Estimates, from a fitted model

# ML-estimated elastic constant C13 [GPa]; ML-estimated bulk modulus K [GPa]; ML-estimated melting temperature [K]; ML-estimated volume per atom [Å³]; ML-estimated total thermal conductivity [W/m·K]
SrClI 20.9 30.7 980 32 0.84
Mn0.882Zn0.098Mg0.01Ca0.01CO3 75 111 1300 10.5 3.41
NiAu3F11 18.5 21.2 600 14.0 1.54
EuCO3 51 70 1300 13.0 3.03
CaIF 13.9 24.4 1100 25 2.33
Nd5P3 42.1 72 2100 26 7.7
Mg0.95Mn0.05O2H2 9.3 41.6 990 8.2 12.1
Ti0.48Al1.52 47.4 97 1700 15.8 54
Ca2TlCl2F5 30.4 44.3 970 17.8 1.67
Ho0.9Yb0.1 24.1 35.5 1500 33 5.9
HfCo3 137 179 1700 12.9 31.1
AlSe 10.6 30.1 1400 24 14.3
tetragonal Co0.98Ni0.02F2 [P42/mnm, No. 136] 86 107 1400 11.7 5.1
RbNi4TaO7 70 116 2000 12.5 3.19
Co0.91Sn0.09O2 65 90 1100 10.6 12.5
Li3Gd3AsRhO10 77 120 1500 11.9 1.77
LiAgSO4 43.8 52 870 12.3 1.15
Ba0.04Be0.96S 53 97 2200 15.1 25.7
F2 2.73 4.01 78 15.2 2.33
YCo2B2C 130 192 1900 10.9 25.3
Mo5SiP2 177 253 2200 14.1 15.5
Ru0.8As0.2 190 250 1800 14.1 11.4
BaBrCl 21.9 31.6 1100 31 1.05